ScS2 (P21/c), at 300 K by ML-r2SCAN+rVV10 → median lifetime (heat carriers) 2.98 ps
Er2CoN (Cmcm) by ML-r2SCAN → states at Fermi level 0.257 per eV per atom